| Compound | Symmetry | Case | Method | Remark | Energy of formation for net charge -1 with the electron chemical potential at the VBM [eV] |
|---|---|---|---|---|---|
| NaAlO2 | #122 | C dopant on an O site, in the growth that favours it most | ML-r²SCAN with HSE06 band edges | further charges may be stable | 8.15 |
| CsSb(VO4)2 | #147 | Sr dopant on an O site, in the growth that favours it most | ML-r²SCAN with HSE06 band edges | further charges may be stable | 7.96 |
| Bi3InO6 | #148 | vanadium dopant on a Bi site, in the growth that favours it most | ML-r²SCAN with HSE06 band edges | further charges may be stable | 4.55 |
| AgZn2AlS4 | #121 | Sr dopant on an Ag site, in the growth that favours it most | ML-r²SCAN with HSE06 band edges | further charges may be stable | 6.83 |
| LiAlSe2 | I-42d | Mg on Li's site, in the growth that favours it most | ML-r²SCAN+rVV10 with HSE06 band edges | further charges may be stable | 5.36 |
| Mg2SnSiP4 | #82 | H at an interstitial site, in the growth that favours it most | ML-r²SCAN with HSE06 band edges | further charges may be stable | 3.40 |
| Cs5Nb2Te4Cl9 | #71 | missing Te atom, in the growth that favours it most | ML-r²SCAN+rVV10 with HSE06 band edges | further charges may be stable | 1.87 |
| Sr2NiSi2O7 | #15 | F dopant on an O site, in the growth that favours it most | ML-r²SCAN with HSE06 band edges | further charges may be stable | 6.46 |